Formula, Space group, Functional, Highest polar longitudinal frequency [cm-1]
BaC2, C2/c, ML-DFT (r2SCAN), 1289
ordered Cd0.25Zn0.75Te, I-42m, ML-r2SCAN and r2SCAN+rVV10, 200
BaO9SeW2, P2_1, ML-DFT (r2SCAN), 980
F4InLi, I4_1/a, ML-PBEsol+U, 602
GaIn4S9Sc, P6_3/mcm, ML-r2SCAN and r2SCAN+rVV10, 395
CoCr(PO4)2, P21/m, ML-r2SCAN+U and HSE06, 1214
O6TaVZr, P4_2nm, ML-r2SCAN+U and HSE06, 815
LaO4V, Pm, ML-DFT (r2SCAN), 953
Bi2Nb3Te5, I-43m, ML-DFT (r2SCAN), 238
Pb3Po4S18Te2, Cc, ML-r2SCAN+rVV10 and r2SCAN, 408
Ca2CuAu2F14, I-4m2, ML-DFT (r2SCAN), 644
As3Mn3Np2P2Se15, Pm, ML-r2SCAN+rVV10 and r2SCAN, 463
La3O12Y5, P1, ML-DFT (r2SCAN), 593
B2Cu3O6, C2/m, ML-r2SCAN+U and HSE06, 1473
As4CaMgSn2, I-4, ML-r2SCAN and r2SCAN+rVV10, 302
MgO12Pb2Sc4Zn, R3, ML-DFT (r2SCAN), 663
AsBi5Ca2O16Si2, C2, ML-DFT (r2SCAN), 988
AsIr2S9Sb3, Pnma, ML-r2SCAN and r2SCAN+rVV10, 384
AlBa2O12Ru3W, Pnma, ML-r2SCAN+U and HSE06, 844
Li4Se4Zr, I-42m, ML-DFT (r2SCAN), 408
CrO10PbSi4, P4/ncc, ML-r2SCAN+U and HSE06, 1257
Al4P4SZn, P3m1, ML-r2SCAN+rVV10 and r2SCAN, 515
H4Mg2Zn, Cmcm, ML-DFT (r2SCAN), 1705
Rb2PdO2, Immm, ML-DFT (r2SCAN), 575
PoZn, P6_3mc, ML-DFT (r2SCAN), 176
Cs4K4Pr3S11, P-1, ML-r2SCAN+rVV10 and r2SCAN, 377
Ga2O5Sn2, Cccm, ML-r2SCAN and HSE06, 768
GaRuNbO6, C2/m, ML-r2SCAN and HSE06, 848
GeO8S2, C2/c, ML-r2SCAN+rVV10 and r2SCAN, 1397
AsInSbSe5Tl, P3, ML-r2SCAN and r2SCAN+rVV10, 258
AlGa2InS16Sb4, P-1, ML-r2SCAN+rVV10 and r2SCAN, 450
AsHK2MgS4, P-1, ML-r2SCAN+rVV10 and r2SCAN, 2443